Estimates only: a machine-learned model predicted what each named method would give, and no value below is a calculation or measurement. Some random noise has been added.

With exchange and correlation described by ML-estimated HSE06, the stepwise interstitial binding energy for Cu at an interstitial site attached to the dopant-decorated vacancy N3V in silicon (remark: all defects neutral) is 2.4 eV.
The ML-estimated HSE06 value of the neutral-pair binding energy for a defect pair in SiGe with Co substituting for Si next to As at a site normally held by Ge is 1.7 eV.
Estimated pair stabilization energy (energy saved by combining two neutral defects into a neutral complex) for the 1NN complex of Na occupying one Si site with the Cr_i defect in SiGe, ordered as zinc blende (the real alloy is random) (ML-estimated HSE06): 2.0 eV.
ML-estimated HSE06 puts the pair binding strength (energy by which the neutral pair lies below its separate neutral constituents) for the 1NN complex of the Sb-on-Ge substitution with Ni on the Si sublattice in SiGe, ordered as zinc blende (the real alloy is random) at about 1.3 eV.
ML-estimated HSE06 puts the defect-pair binding energy for C substituting for Ge with Cd at a site normally held by Ge as its nearest neighbour in germanium (remark: all defects neutral) at 0.56 eV.
Modelling Mg on a host lattice site and interstitial W side by side in germanium with ML-estimated HSE06, one finds that the complex binding energy (sum of the two neutral formation energies minus that of the neutral pair) is 1.76 eV.
